ML-r²SCAN with hybrid band edges predicts that amorphous Nb2Si2O9 on 4H-SiC (remark: a learned potential made the glass; this method failed a lab check) has an electron barrier height of 0.47 eV.

ML-r²SCAN+rVV10 with HSE06 band edges predicts that Pt3Sn(111) on ZrO2(−111) (baddeleyite structure) has a Schottky barrier height for electrons of 2.02 eV.

ML-r²SCAN+rVV10 predicts that SrInAs (space group Pnma) has a modulus of rigidity (G) of 24.5 GPa.

ML-r²SCAN predicts that SrInAsO (space group P6<sub>3</sub>mc) (at 300 K) has a monoisotopic lattice thermal conductivity of 5.3 W/m·K.

ML-r²SCAN+rVV10 gives a neutral La vacancy in LaPtAs (space group P213) (La-rich) a formation energy of 4.85 eV.

ML-r²SCAN gives Ca<sub>2</sub>Hf<sub>4</sub>Ga<sub>2</sub>Si<sub>6</sub>O<sub>25</sub> (space group Pc) a static dielectric constant κ of 11.2.

ML-r²SCAN+U predicts that Zn<sub>15</sub>NiV<sub>16</sub>O<sub>48</sub> (space group P1) has an estimated energy gap of 0.78 eV.

ML-r²SCAN gives the a-Al<sub>2</sub>O<sub>3</sub>–crystalline Nb<sub>3</sub>BaN<sub>4</sub> interface, interfacial oxygen 4.5 nm⁻² (remark: a learned potential made the glass; this method failed a lab check) an effective work function of the metal on the dielectric of 4.48 eV.